Estimates, from a fitted model

# ML-estimated formation enthalpy per atom [eV/atom]; ML-estimated Vickers hardness H_V [HV]; ML-estimated thermal conductivity [W/(m K)]; ML-estimated volume per atom [Å³/atom]
Tl₁₀.₁Sm₁.₅ReO₂₆.₉: -1.09, 388, 1.71, 14.4
cubic Tl₂S₃ (dithallium trisulfide) (space group #206): -0.23, 69, 0.74, 26
AgGeSN: -0.10, 384, 1.53, 17.9
KVCuF₈: -2.59, 217, 1.10, 13.9
BaGe2H10: -0.05, 196, 1.92, 12.2
SiBiHO₄: -2.00, 515, 1.76, 12.0
Rb6Zr3Bi5: -0.50, 132, 1.02, 39
LiBrO₃: -0.74, 261, 1.43, 13.3
cubic K₂NaTbBr₆ (space group #225): -2.08, 47.1, 0.67, 34
FeRh₂O₄: -1.14, 753, 7.6, 11.1
GdPb₂.₂Sn₀.₈: -0.50, 93, 17.0, 28
Li₂WSe₄: -0.77, 153, 2.32, 26
Nd₄Mn₄Ge₇: -0.68, 471, 2.46, 19.6
tetragonal SmFO (space group #129): -4.16, 566, 4.51, 14.2
NiBi₂S₄: -0.38, 150, 1.09, 22
LiS (dilithium disulfide): -1.14, 144, 2.45, 17.0